Machine-learning estimates, not calculations

Diffusing Mo interstitials [+2] in C (space group Fd-3m) (diamond-cubic) was studied in surrogate HSE06, where its long-range migration barrier equals 3.45 eV.
Within ML-estimated HSE06, the Ag_Al-Be_Al pair in wurtzite AlN (remark: shallow levels aren't counted) is found to have a position of the -2/-3 level above the VBM of 3.02 eV.
Within ML-estimated HSE06, the first-neighbour pair formed by one Hf atom in place of a host Ga atom and Re occupying one Ga site in wurtzite GaN (remark: shallow levels aren't counted) is found to have a transition level below conduction band (+3/+2) of 2.12 eV.
A complex of Ta substituting for Hf and a F interstitial in HfZrO4 (space group Pc) (an ordered alloy) was studied in ML-predicted HSE06 (remark: shallow levels aren't counted), where its -2/-4 thermodynamic level (from VBM) equals 5.22 eV.
Substitutional silver on the silicon sublattice paired with a carbon interstitial in silicon was studied in ML-HSE06 (remark: shallow levels aren't counted), where its ε(-1/-2) − E_V equals 1.14 eV.
Within surrogate HSE06, one Mo atom in place of a host La atom as a nearest neighbour of the C-on-O substitution in hexagonal La2O3 is found to have a stabilization energy of the pair in C_O(-2) + Mo_La(-2) → C_O–Mo_La(-4) of 0.56 eV.
The +1 state of Hf_int in germanium was studied in estimated r2SCAN, where its migration barrier equals 1.81 eV.
Within estimated HSE06, a Co_i interstitial beside a vacant Ge site in zinc-blende SiGe (space group F-43m) (an ordered alloy) is found to have a complex binding energy with E_F at the valence band's top of 1.07 eV.
F on the O sublattice directly beside the S_O substitutional defect in anatase (TiO2) was studied in estimated HSE06, where its stabilization energy of the pair in F_O(+1) + S_O(+2) → F_O–S_O(+3) equals 0 eV.
Within surrogate r2SCAN, interstitial Mn in charge state +3 in rock-salt MgO is found to have a kinetic barrier to long-range diffusion of 0.95 eV.
A Be atom occupying an Y site paired with Ga on the Y site in cubic Y2O3 (space group Ia-3) was studied in estimated HSE06, where its defect-pair binding energy for Be_Y(-1) + Ga_Y(-2) → Be_Y–Ga_Y(-3) equals 0.06 eV.
Within surrogate HSE06, one Fe atom in place of a host Al atom directly beside the Ge_Al substitutional defect in alpha-Al2O3 is found to have a neutral complex dissociation energy of 2.32 eV.
Within ML-predicted HSE06, C on the O sublattice as a nearest neighbour of Si occupying one Ge site in alpha-quartz GeO2 is found to have a reaction energy gain for C_O(-2) + Si_Ge(0) → C_O–Si_Ge(-2) of -0.14 eV.
Within ML-estimated HSE06, an oxygen atom occupying a silicon site next to a Be_i interstitial in 4H-SiC (remark: shallow levels aren't counted) is found to have a ε(0/-1) above the valence band maximum of 2.97 eV.
Within ML-predicted r2SCAN, interstitial O carrying total charge 0 in zinc-blende AlAs is found to have a migration enthalpy of 2.14 eV.
Interstitial P carrying total charge -1 in bulk 2H-MoS2 was studied in ML-estimated r2SCAN, where its rate-limiting migration barrier equals 0.97 eV.
The Cd_W-Ti_W pair in bulk 2H-WSe2 was studied in surrogate HSE06, where its binding energy with the Fermi level at the conduction band's bottom equals -1.47 eV.
Within estimated HSE06, Be at a site normally held by Hf directly beside one Fe atom in an interstitial position in zircon-type HfSiO4 (remark: shallow levels aren't counted) is found to have a +3/+2 transition level relative to the CBM (downward) of 6.95 eV.
Within ML-HSE06, Ge at a site normally held by In adjacent to Al occupying one In site in crystalline InGaZnO4, with Ga and Zn ordered in rows is found to have a E_B (neutral) of -0.03 eV.
Within surrogate r2SCAN, mobile interstitial Mn, q = +1 in zinc-blende CdTe is found to have a hopping barrier for long-range diffusion of 0.45 eV.
A complex of Ta substituting for Zr and Ta replacing a Zr atom in monoclinic ZrO2 (space group P21/c) was studied in estimated HSE06, where its binding energy of the neutral pair equals 0.16 eV.
A complex of C at a Si site and Sr replacing a Si atom in β-Si3N4 was studied in estimated HSE06 (remark: shallow levels aren't counted), where its ε(0/-1) − E_V equals 1.76 eV.
The Li_Hf substitutional defect next to Sn on the Hf sublattice in monoclinic HfO2 was studied in ML-estimated HSE06, where its fixed-charge binding energy for Li_Hf(0) + Sn_Hf(0) → Li_Hf–Sn_Hf(0) equals 0.25 eV.
Within ML-estimated HSE06, a single P atom replacing O paired with the Zr_Si substitutional defect at nearest-neighbour distance in alpha-quartz SiO2 (space group P3221) (remark: shallow levels aren't counted) is found to have a thermodynamic +2/+1 level above the valence band of 1.72 eV.